Estimates, from a fitted model

For each compound: ML-estimated low-frequency dielectric constant; ML-estimated band gap [eV]; ML-estimated average volume per atom [Å³]; ML-estimated Young's modulus [GPa]
Ce2S2SiP2 (P-3m1) = 15.9 1.29 22.9 92
RbF0.7I0.3 = 5.9 6.51 29.4 24.6
Ba2GdTaO6 = 38.5 4.61 15.35 183
Ca5ZnS6 = 10.9 3.79 22.3 91
Ba0.91Ca0.09ZrO3 = 53 4.90 14.65 237
Ba3Na8Ti5O17 = 14.7 4.07 14.21 92
Rb2Si3GeO9 = 6.8 6.49 13.75 122
BrGdO4W = 10.9 3.56 17.87 72
Be0.34Mg0.66O = 9.4 8.09 8.72 286
Pr5Fe3Ru2O16 = 23.2 1.13 12.16 178
Na6Te2Mo6O25 = 9.8 3.53 13.86 56
Zn0.6Cr2Co0.4O4 = 10.1 2.80 10.34 210
NiSb0.5V1.5O6 = 10.8 1.92 11.62 138
LaPTiO6 (Pbcn, no. 60) = 19.2 3.76 12.51 148
CeH2SO6 = 8.5 3.52 11.87 56
TeH6C2O2 = 4.66 3.24 11.44 15.4
NaSmO2 = 14.8 5.39 14.69 130
Ca5Ta2.9Sb1.1O15 = 26.1 4.32 12.58 192
BaYbSi4N7 = 13.9 3.47 11.81 284
DyZrNbO6 = 25.0 4.12 12.36 190
Yb2PtCoO6 = 15.8 1.86 11.26 160
AgTa0.39Nb0.61O3 = 387 2.75 12.20 171
K2La2NdAlO7 = 20.1 5.18 15.69 129
Ba2La0.036Sc0.02NbIn0.98O6.054 (Fm-3m, no. 225) = 31.1 3.68 14.29 209
Cd2Si = 22.8 0.51 21.9 83
LiBrO3 = 6.6 5.66 13.27 48.0
NdScTe3 = 21.8 0.48 30.0 66
Ca2Hg(IO)2 = 10.1 3.28 24.1 42.5
InAgMoWO8 = 16.2 2.85 12.80 88
BaHf0.55Ti0.45O3 = 58 3.40 13.77 263
Cs0.9Li0.1BrF6 = 5.9 4.10 17.40 18.1
AlNiO3 (Pnma, no. 62) = 15.4 1.06 8.66 276